Predictions of a model fitted to DFT for possibly hypothetical materials.

With ML-r²SCAN, we obtain for ReTa in contact with a-HfO2 (remark: a learned potential made the glass) a unrelaxed work of separation of 3.4 J/m².
Calculations on the ZrNi3/InAs (001) interface with ML-r2SCAN with HSE06 band edges (remark: this method failed a lab check) yield an electron barrier of -0.4 eV.